Task: estimate the ML-r2SCAN meta-GGA result for AuVO3 (P-3m1).
Answer: isotope-pure κph at T = 300 K, averaged over directions (BTE, r2SCAN) 8.5 W m⁻¹ K⁻¹

Task: estimate the ML-r2SCAN+U result for Fe2P2O7 (C2/m) (at 300 K).
Answer: phonon thermal conductivity of the isotopically pure crystal 2.86 W m⁻¹ K⁻¹

Q: What does ML-r2SCAN+rVV10 give for Ni2Ge2S3O3 (No. 148) (T = 300 K)?
A: The phonon thermal conductivity of the isotopically pure crystal is 7.8 W m⁻¹ K⁻¹.

Task: estimate the ML-r2SCAN meta-GGA result for AgCu2PSe4 (No. 121) (T = 300 K).
Answer: phonon thermal conductivity of the isotopically pure crystal 0.77 W m⁻¹ K⁻¹

Task: estimate the ML-r2SCAN meta-GGA result for In2AgAuS2N2 (No. 5).
Answer: isotope-pure κph at T = 300 K, averaged over directions (BTE, r2SCAN) 1.75 W m⁻¹ K⁻¹

Q: What does ML-r2SCAN meta-GGA give for La2RaGeO6 (No. 148)?
A: The isotope-pure κph at T = 300 K, averaged over directions (BTE, r2SCAN) is 1.99 W m⁻¹ K⁻¹.

Task: estimate the ML-r2SCAN meta-GGA result for ZnHg2Te3 (No. 63).
Answer: isotope-pure κph at T = 300 K, averaged over directions (BTE, r2SCAN) 0.49 W m⁻¹ K⁻¹

Task: estimate the ML-r2SCAN+rVV10 result for Sr3Bi2 (tristrontium dibismuthide) (No. 148) (T = 300 K).
Answer: phonon thermal conductivity of the isotopically pure crystal 1.04 W m⁻¹ K⁻¹

Q: What does ML-r2SCAN+rVV10 give for Sr2GeAsP2 (P2/m)?
A: The isotope-pure κph at T = 300 K, averaged over directions (BTE, r2SCAN) is 3.3 W m⁻¹ K⁻¹.

Q: What does ML-r2SCAN meta-GGA give for RaPtTeO6 (P312)?
A: The isotope-pure κph at T = 300 K, averaged over directions (BTE, r2SCAN) is 7.9 W m⁻¹ K⁻¹.

Task: estimate the ML-r2SCAN meta-GGA result for RaMgSi2O6 (No. 15) (T = 300 K).
Answer: phonon thermal conductivity of the isotopically pure crystal 4.0 W m⁻¹ K⁻¹

Task: estimate the ML-r2SCAN meta-GGA result for LaSc2O4I (I-42m) (at 300 K).
Answer: phonon thermal conductivity of the isotopically pure crystal 4.4 W m⁻¹ K⁻¹

Q: What does ML-r2SCAN meta-GGA give for Sn3Ge3Se2O16 (P-1)?
A: The isotope-pure κph at T = 300 K, averaged over directions (BTE, r2SCAN) is 5.1 W m⁻¹ K⁻¹.

Task: estimate the ML-r2SCAN+rVV10 result for CuRhSnSe4 (Imma) (at 300 K).
Answer: phonon thermal conductivity of the isotopically pure crystal 6.3 W m⁻¹ K⁻¹

Q: What does ML-r2SCAN+U give for NiSeO4·Si2O (No. 15) (T = 300 K)?
A: The phonon thermal conductivity of the isotopically pure crystal is 3.6 W m⁻¹ K⁻¹.

Task: estimate the ML-r2SCAN+rVV10 result for CuIn3As2Se2 (No. 115) (temperature: 300).
Answer: isotope-pure κph at T = 300 K, averaged over directions (BTE, r2SCAN) 7.6 W m⁻¹ K⁻¹

Task: estimate the ML-r2SCAN meta-GGA result for Sr2NdSbO6 (No. 148).
Answer: isotope-pure κph at T = 300 K, averaged over directions (BTE, r2SCAN) 1.59 W m⁻¹ K⁻¹

Q: What does ML-r2SCAN meta-GGA give for HgZnTe2 (Pna21)?
A: The isotope-pure κph at T = 300 K, averaged over directions (BTE, r2SCAN) is 0.99 W m⁻¹ K⁻¹.

Task: estimate the ML-r2SCAN meta-GGA result for Ba2Yb(GaO3)2F (P21/m) (at 300 K).
Answer: phonon thermal conductivity of the isotopically pure crystal 2.19 W m⁻¹ K⁻¹

Task: estimate the ML-r2SCAN meta-GGA result for Li2CdO2 (No. 164).
Answer: isotope-pure κph at T = 300 K, averaged over directions (BTE, r2SCAN) 7.0 W m⁻¹ K⁻¹

Q: What does ML-r2SCAN+rVV10 give for Ge4OS3 (No. 6) (T = 300 K)?
A: The phonon thermal conductivity of the isotopically pure crystal is 4.3 W m⁻¹ K⁻¹.

Task: estimate the ML-r2SCAN meta-GGA result for Cu6TiO8 (No. 97) (temperature: 300).
Answer: isotope-pure κph at T = 300 K, averaged over directions (BTE, r2SCAN) 8.7 W m⁻¹ K⁻¹

Task: estimate the ML-r2SCAN+rVV10 result for Tl2ZnGeTe4 (I-42m) (temperature: 300).
Answer: isotope-pure κph at T = 300 K, averaged over directions (BTE, r2SCAN) 0.44 W m⁻¹ K⁻¹

Task: estimate the ML-r2SCAN meta-GGA result for La(OH)Se (P21/m).
Answer: isotope-pure κph at T = 300 K, averaged over directions (BTE, r2SCAN) 3.3 W m⁻¹ K⁻¹